Surrogate-model predictions

surrogate r2SCAN+rVV10 run on P63/mmc Co(0001) on Pm-3m KHgF3(110) (remark: this method failed a lab check: work of separation) finished: separation work = 1.71 J/m²
surrogate r2SCAN+rVV10 run on Fd-3m Ge(110) on Pnma SrSnO3(010) finished: separation work = 1.42 J/m²
surrogate r2SCAN+rVV10 run on film of Be(0001) on Sc-terminated ScB2(11−21) (aluminium diboride structure) (remark: this method has passed no lab check, and failed one on pairs that react) finished: ideal work of separation (W_sep) = 1.9 J/m²
surrogate r2SCAN+rVV10 run on P-6m2 NbN(10-11) on I-42d AgGaS2(101) (remark: this method failed a lab check: work of separation) finished: separation work = 2.38 J/m²
surrogate r2SCAN+rVV10 run on Pnnm NiSb2(010) on Fm-3m MgO(100) (remark: this method failed a lab check: work of separation) finished: separation work = 0.43 J/m²
surrogate r2SCAN+rVV10 run on cubic Ti3InN(100) grown on cubic YPo(100) finished: separation work = 1.24 J/m²
surrogate r2SCAN+rVV10 run on hexagonal LaCu2(10-11) grown on tetragonal Ga2Te5(100) (remark: this method failed a lab check: work of separation) finished: separation work = 1.73 J/m²
surrogate r2SCAN+rVV10 run on tetragonal MoO2(001) grown on HfO2(001) [Pbca] (remark: this method failed a lab check: work of separation) finished: separation work = 2.23 J/m²